Estimates from a network trained on simulations for known or invented materials

[ML-r2SCAN+rVV10 with HSE06 band edges] Pt(111) on BaO(110) (rock salt structure): electron barrier = 1.52 eV
[ML-HSE06 hybrid DFT] Ag₂HfO₃ [Immm, no. 71]: predicted band gap = 2.00 eV
[ML-r2SCAN+rVV10] K₅CuI₄ [I4/mmm, no. 139]: hole mass = 2.70 m_e
[ML-r2SCAN meta-GGA] amorphous Ta54Ba26Al20 oxide (remark: a learned potential made the glass): static dielectric constant = 14.2
[ML-r2SCAN meta-GGA] SrPdS₂ [Cmcm, no. 63], neutral S vacancy defect, S-rich: formation energy = 2.16 eV
[ML-r2SCAN+rVV10] monolayer PtSe2 on CoSi2(111): unrelaxed work of separation = 0.71 J/m²
[ML-r2SCAN+rVV10] non-crystalline Nb₀.₅₂Hf₀.₄₈Ox (remark: a learned potential made the glass): Young's modulus = 101 GPa
[ML-RPBE] Ti₁₇Al₁₁Pb(110) surface [Cm, no. 8]: adsorption energy of Cl by RPBE = -2.38 eV
[ML-r2SCAN meta-GGA] amorphous Si79Na21 oxide (remark: a learned potential made the glass): static dielectric constant = 4.85
[ML-r2SCAN+rVV10] Co4AsP3 [Pm]: bulk modulus = 194 GPa
[an ML model of a dielectric-dependent hybrid + spin-orbit coupling] Ca₀.₅Pb₀.₅Zr₀.₂₅Hf₀.₇₅O₃/SrZrO₃ interface on La₀.₅Bi₀.₅Sc₀.₅Lu₀.₅O₃(001) (remark: this method failed a lab check): hole barrier from the first layer into the second = 1.46 eV
[ML-r2SCAN meta-GGA] LiY₁₂Co₆(100) surface [Im3̄, no. 204]: surface energy = 1.03 J/m²
[ML-r2SCAN+rVV10] bilayer HoS3 (remark: this method failed a lab check): work of separation = 0.353 J/m²
[ML-r2SCAN meta-GGA] PbFCl-type NdSeF (remark: without LO-TO splitting): highest zone-center phonon frequency = 306 cm⁻¹
[ML-r2SCAN+rVV10] Ni(111)–ML GeS interface: unrelaxed work of separation = 2.14 J/m²
[ML-HSE06 hybrid DFT] BaSr₂SnO₆ [P4/mmm, no. 123]: predicted band gap = 2.54 eV
[ML-HSE06 hybrid DFT] Ti₂Ni₂GaBi [I4̄2d, no. 122], C atom occupying a Bi lattice site (remark: further charges may be stable): transition level above valence band (+1/0) = 0.26 eV
[ML-r2SCAN meta-GGA] Sc3N [Pnma], (011) surface: surface energy = 1.51 J/m²
[ML-r2SCAN with HSE06 band edges] Ba₂BiSbO₆ [R3̄, no. 148], S atom occupying an O lattice site, in the growth that favours it most (remark: further charges may be stable): formation energy with Fermi level in mid gap = 2.48 eV
[ML-r2SCAN+rVV10 with HSE06 band edges] P3121 BeF2(10-11) on P63/mmc YCuO2(10-10): valence offset (film less substrate) = -5.62 eV
[ML-r2SCAN+U] ordered FeBr₀.₅Cl₀.₅O₄ [Pmn2₁, no. 31]: mean electron effective mass = 9.0 electron masses
[ML-r2SCAN+rVV10] non-crystalline TeSnZrOx (Te:Sn:Zr = 64:19:17) (remark: a learned potential made the glass): Young's modulus = 59 GPa
[an ML model of a dielectric-dependent hybrid + spin-orbit coupling] β-(AlₓGa₁₋ₓ)₂O₃ (x = 0.75)/β-(AlₓGa₁₋ₓ)₂O₃ (x = 0.375) interface on β-Al₀.₂₅Ga₁.₇₅O₃(001) (remark: this method failed a lab check): hole barrier from the first layer into the second = -0.22 eV
[ML-r2SCAN meta-GGA] Ti₆RhBi₂ [P6̄2m, no. 189]: plasma frequency = 1.94 eV
[ML-r2SCAN meta-GGA] Na2La2MgCdW2O12 [Fdd2]: mean electron effective mass = 2.21 electron masses
[ML-r2SCAN meta-GGA] AlCr/amorphous Al₂O₃, with 2 interfacial O atoms per nm² (remark: a learned potential made the glass; this method failed a lab check): effective work function = 3.77 eV
[ML-r2SCAN+rVV10] C₄H₈GeO₈ [P2₁/c, no. 14]: mean electron effective mass = 6.7 electron masses
[ML-r2SCAN meta-GGA] Ti₄NbC₄ [I4/m, no. 87]: plasma frequency = 3.72 eV
[ML-r2SCAN+rVV10] GaTaW₈Se₃Te₁₅ [P3m1, no. 156]: predicted band gap = 0.70 eV
[ML-r2SCAN meta-GGA] Co/In₂AsP(110): interface energy = 1.52 J/m²
[ML-r2SCAN meta-GGA] MnGa₂Se₂S₂ [P1, no. 1]: hole mass = 2.08 m_e
[ML-HSE06 + spin-orbit coupling] InₓGa₁₋ₓAs (x = 0.4375)/InₓGa₁₋ₓAs (x = 0.875) interface on GaAs(001) (remark: this method failed a lab check): hole barrier from the first layer into the second = -0.14 eV